Estimates, from a fitted model

ML-estimated forbidden gap [electronvolts]
YBaMg2.32Fe1.68O7: 2.31
Rb2SnI1.7Br4.3: 1.96
Li2SiHgSe4: 2.16
BiCuOS0.41Se0.59: 0.91
sodium silver sulfide (Na2Ag4S3): 1.38
NdCs3As2S8: 2.39
AsPSe2O8: 4.50
Cmcm AsCrMnO4: 2.55
niobium silver selenide (NbAg3Se4): 2.05
Pd2TeS4: 1.09
iron nickel sulfide (Fe0.2Ni0.8S): 0.35
gallium zinc oxide (GaZnO2) (R-3m): 3.33
Sm0.48Sb1.52Te3: 0.28
indium copper selenide (In1.6Cu0.9Se2.1): 1.11
Rb2ScPtI9: 1.45
P42/mcm K2VNa2S4: 2.24
indium bismuth lanthanum oxide (InBi0.7La0.3O3): 2.82
Sn0.23Te0.2Pb0.77S0.8: 0.56
calcium yttrium platinum nitride (Ca2YPtN3): 0.73
CdAl1.9In0.1S4: 3.79
Na1.331Sr0.998La0.001P0.67O4: 5.46
GeS0.6Se0.4: 1.39
Ga0.97Sb1.03Se0.003: 0.69
ordered Sc0.5Al0.5N: 3.69
Ba2K2Ge2O7: 4.77
Re3VGdSe3S7: 0.91
ZnTe3Se: 0.89
samarium manganese zinc oxide (Sm2Mn2ZnO11): 1.75
calcium bismuth indium oxide (Ca4Bi3InO10): 3.24
barium terbium oxide (BaTb2O4): 4.72
tin zirconium titanium selenide (SnZr0.3Ti0.7Se3) (Pnma): 0.69
indium bismuth oxide (In21.02Bi4.98O38): 2.95